Surrogate-model predictions

formula & functional & remark & work of separation per unit area [J m⁻²] \\
\hline
K2SO4 (100)/Ba3P2O8 (0001) junction & surrogate r2SCAN+rVV10 & - & 0.69 \\
CaH2 (001)/InAs (110) junction & surrogate r2SCAN+rVV10 & - & 0.88 \\
body-centered cubic W (100)/CrO2 (101) junction & surrogate r2SCAN+rVV10 & - & 3.79 \\
ZrRu (110)/BiInO3 (100) junction & surrogate r2SCAN+rVV10 & this method failed a lab check: work of separation & 3.17 \\